Estimates, from a fitted model

Columns: ML-estimated band gap [eV]; ML-estimated Debye temperature θ_D [K]
Cr0.99Fe0.01Gd2I2O11: 2.79 288
Zn2CrPN4: 2.19 572
KAlTe2O6: 4.29 311
Rb0.15K0.85SrS4P: 3.82 234
Sn0.9966Te0.95S0.05: 0.24 197
Al2TeO6: 4.95 808
Li0.05Na0.95GaSi2O6: 6.97 656
BeSnN2: 2.64 615